Surrogate-model predictions

At the ML-estimated r2SCAN+rVV10 level, a cubic TbHg(111)/cubic HoHg(110) stack shows a work of separation of 2.2 J/m2.